Output of a DFT surrogate for possibly hypothetical materials:

## ZrRu(110)/PtF$_4$(110) interface
ML-r²SCAN+rVV10 with HSE06 band edges results
remark: this method failed a lab check
electron Schottky barrier: 1.18 eV